A fitted model's guesses for known or invented materials (not calculations).

ML-DFT-r2SCAN run on IrO2/H-terminated diamond(100) Schottky junction finished: interface energy = 1.3 J/m²
ML-DFT-r2SCAN run on Nb4N5/Si(100) Schottky junction finished: interface energy = 1.6 J/m²
ML-DFT-r2SCAN run on V3Si on CdS(0001) finished: interface energy = 0.2 J/m²
ML-DFT-r2SCAN run on NiAl/β-Ga2O3(100) Schottky junction finished: interface energy = -1.6 J/m²
ML-DFT-r2SCAN run on Nb3Ga2 on ZnO(0001) finished: interface energy = -0.4 J/m²
ML-DFT-r2SCAN run on Ni2In3/ZnO(10-10) Schottky junction finished: interface energy = 1.1 J/m²
ML-DFT-r2SCAN run on ScB12/CdZnTe2(001) Schottky junction finished: interface energy = 1.6 J/m²
ML-DFT-r2SCAN run on CoSn2/GaSb(100) Schottky junction finished: interface energy = 0.6 J/m²